TaLa2Te (space group R-3m, no. 166)
functional: ML-DFT-r2SCAN
C33: 88 GPa

K2Sc2As2S (space group I41/amd)
functional: ML-r2SCAN+rVV10
√⟨v_F²⟩: 3.6 ×10⁵ m/s

ZnSiAs2 (space group I-42d), Zn on Si's site
functional: ML-r2SCAN with HSE06 band edges
remark: further charges may be stable
(1-/0) charge transition level below the CBM: 1.6 eV

Na2Si3O7 (space group C2/c, no. 15), calculated at 300 K
functional: ML-DFT-r2SCAN
frequency below which phonons contribute 50% of κL: 86 cm^-1

Ba2AgO2F (space group R-3m, no. 166)
functional: ML-r2SCAN shifted to the HSE06 gap
RI at 589 nm: 1.9

BaTc(AsO4)2 (space group C2/m, no. 12)
functional: ML-r2SCAN+U shifted to the HSE06 gap
predicted absorption onset relative to the band gap: 0.17 eV

Ti3Au (space group I4/mmm, no. 139)
functional: ML-DFT-r2SCAN
longitudinal elastic wave velocity (vl): 5.1 km/s

Be2ZrO4 (space group P4122, no. 91), calculated at 300 K
functional: ML-DFT-r2SCAN
phonon thermal diffusivity Dph: 3.2 mm²/s

PtAuSn6 (space group C2/m, no. 12)
functional: ML-DFT-r2SCAN
DFT+SOC formation energy: -0.1 eV/atom

amorphous Sb67La17Ga16 oxide
functional: ML-r2SCAN+rVV10
remark: a learned potential made the glass
mean coordination of the cations: 5.6

Sr6Al4Zn3Sn3 (space group R3m, no. 160)
functional: ML-DFT-r2SCAN
highest plasma frequency ωp in any direction: 2.2 eV

V3Ni2Pt3 (space group Immm, no. 71)
functional: ML-DFT-r2SCAN
spin polarization at the Fermi level: 6 %

AlP3N6 (space group P21/c)
functional: ML-DFT-r2SCAN
E(VB) − E(VB−1): 0.01 eV

Ti5Ru4Ag (space group P4/mmm, no. 123)
functional: ML-DFT-r2SCAN
interband ε2 at 1 eV: 27

TbPt2OF9 (space group R-3c, no. 167)
functional: ML-r2SCAN shifted to the HSE06 gap
refractive index perpendicular to the c axis at 589 nm: 1.8

ordered Sr1.2Ca0.8MgH6 (space group P-3m1, no. 164)
functional: ML-DFT-r2SCAN
zero-point vibrational energy (ZPVE): 126 meV atom⁻¹